Output of a DFT surrogate for real and hypothetical materials.

Task: estimate the ML-r2SCAN result for amorphous Fe<sub>0.63</sub>Ge<sub>0.09</sub>B<sub>0.21</sub>C<sub>0.07</sub> (remark: a learned potential made the glass).
Answer: mass density (ρ) 7.20 g/cc

Q: What does ML-r2SCAN+rVV10 give for amorphous In<sub>0.65</sub>Si<sub>0.35</sub>O<sub>1.675</sub> (remark: a learned potential made the glass)?
A: The mass density (ρ) is 5.31 g/cc.

Q: What does ML-r2SCAN+rVV10 give for amorphous Si<sub>0.61</sub>P<sub>0.34</sub>Al<sub>0.05</sub>O<sub>2.145</sub> (remark: a learned potential made the glass)?
A: The mass density (ρ) is 2.32 g/cc.

Q: What does ML-r2SCAN+rVV10 give for amorphous Al<sub>0.05</sub>Ge<sub>0.16</sub>Te<sub>0.14</sub>Se<sub>0.65</sub> (remark: a learned potential made the glass)?
A: The mass density (ρ) is 4.41 g/cc.

Task: estimate the ML-r2SCAN+rVV10 result for amorphous Si<sub>0.69</sub>La<sub>0.31</sub>O<sub>1.845</sub> (remark: a learned potential made the glass).
Answer: mass density (ρ) 3.76 g/cc

Task: estimate the ML-r2SCAN+rVV10 result for amorphous Si<sub>0.75</sub>W<sub>0.22</sub>B<sub>0.03</sub>O<sub>2.205</sub> (remark: a learned potential made the glass).
Answer: mass density (ρ) 3.17 g/cc

Q: What does ML-r2SCAN+rVV10 give for amorphous In83Te17 oxynitride with 21% N (remark: a learned potential made the glass)?
A: The mass density (ρ) is 6.59 g/cc.

Task: estimate the ML-r2SCAN+rVV10 result for amorphous Sn<sub>0.53</sub>Ge<sub>0.3</sub>Ta<sub>0.17</sub>O<sub>2.085</sub> (remark: a learned potential made the glass).
Answer: mass density (ρ) 6.10 g/cc

Task: estimate the ML-r2SCAN+rVV10 result for amorphous Mn70La30 oxide (remark: a learned potential made the glass).
Answer: mass density (ρ) 5.01 g/cc

Q: What does ML-r2SCAN+rVV10 give for amorphous As64Se11S25 (remark: a learned potential made the glass)?
A: The mass density (ρ) is 4.00 g/cc.

Q: What does ML-r2SCAN+rVV10 give for amorphous Zr73Ta18Al9 oxide (remark: a learned potential made the glass)?
A: The mass density (ρ) is 5.92 g/cc.

Task: estimate the ML-r2SCAN+rVV10 result for amorphous Sn<sub>0.09</sub>Ge<sub>0.28</sub>Se<sub>0.63</sub> (remark: a learned potential made the glass).
Answer: mass density (ρ) 4.51 g/cc

Q: What does ML-r2SCAN+rVV10 give for amorphous Zr<sub>0.65</sub>Hf<sub>0.21</sub>Y<sub>0.14</sub>O<sub>1.93</sub> (remark: a learned potential made the glass)?
A: The mass density (ρ) is 6.32 g/cc.

Task: estimate the ML-r2SCAN+rVV10 result for amorphous As<sub>0.38</sub>Se<sub>0.47</sub>O<sub>0.15</sub> (remark: a learned potential made the glass).
Answer: mass density (ρ) 4.33 g/cc

Q: What does ML-r2SCAN+rVV10 give for amorphous Hf<sub>0.32</sub>Al<sub>0.29</sub>Si<sub>0.28</sub>Zr<sub>0.11</sub>O<sub>1.855</sub> (remark: a learned potential made the glass)?
A: The mass density (ρ) is 5.32 g/cc.

Q: What does ML-r2SCAN+rVV10 give for amorphous Al71Si11Zr10Li8 oxide (remark: a learned potential made the glass)?
A: The mass density (ρ) is 3.26 g/cc.

Task: estimate the ML-r2SCAN result for amorphous Ni<sub>0.67</sub>Zr<sub>0.33</sub> (remark: a learned potential made the glass).
Answer: mass density (ρ) 8.12 g/cc

Q: What does ML-r2SCAN+rVV10 give for amorphous Si41Al30B29 oxide (remark: a learned potential made the glass)?
A: The mass density (ρ) is 2.27 g/cc.

Task: estimate the ML-r2SCAN+rVV10 result for amorphous Zn<sub>0.64</sub>B<sub>0.24</sub>Ta<sub>0.12</sub>O<sub>1.3</sub> (remark: a learned potential made the glass).
Answer: mass density (ρ) 5.41 g/cc

Task: estimate the ML-r2SCAN+rVV10 result for amorphous La37Al36Si27 oxide (remark: a learned potential made the glass).
Answer: mass density (ρ) 4.33 g/cc

Task: estimate the ML-r2SCAN+rVV10 result for melt-quenched amorphous Bi–Hf–O–N (35.9 at.% Bi, 7.9 at.% Hf, 29.2 at.% O and 27 at.% N) (remark: a learned potential made the glass).
Answer: mass density (ρ) 8.43 g/cc

Task: estimate the ML-r2SCAN+rVV10 result for amorphous Al<sub>0.44</sub>Hf<sub>0.38</sub>Si<sub>0.18</sub>O<sub>1.78</sub> (remark: a learned potential made the glass).
Answer: mass density (ρ) 5.71 g/cc

Q: What does ML-r2SCAN+rVV10 give for amorphous Al<sub>0.35</sub>Si<sub>0.24</sub>Sr<sub>0.23</sub>Hf<sub>0.18</sub>O<sub>1.595</sub> (remark: a learned potential made the glass)?
A: The mass density (ρ) is 4.42 g/cc.

Task: estimate the ML-r2SCAN+rVV10 result for amorphous Sn<sub>0.55</sub>Ga<sub>0.2</sub>Zr<sub>0.15</sub>Zn<sub>0.1</sub>O<sub>1.8</sub> (remark: a learned potential made the glass).
Answer: mass density (ρ) 6.13 g/cc